Estimates, from a fitted model

Table. ML-estimated volume per atom [Å³].
Na2CrH4(TeO5)2, 10.56
Cd2Si3H16S3I2O14, 12.44
Cr0.98Rh0.02Sb, 19.69
Cr5H6RhBr4ClO2, 15.83
Rb2MgI4, 43.7
FeCS2, 16.92
Na3In2SbO6, 12.87
SbIrC2O2Br6, 28.2
Nd3AlCoSe7, 24.1
Ca7H12Cl2, 13.39
Nb4PbO11, 12.81
Na3DyN6O18, 12.90
LiCo2P2HO8, 10.39
B5Pb2I8N9, 25.1
Bi0.97N0.03, 33.9
CaFe2S4, 20.1
Nd10Ga5Br4, 27.3
Ni25P7, 10.87
C6SeN2F4, 13.51
Na1.5Li1.5PrBi2, 26.3
K0.8Lu0.2, 65.2
Zr5Co4In0.1Al0.9, 16.81
MnPd8O5, 12.77
Na2Mn2Mo2W3O18, 13.19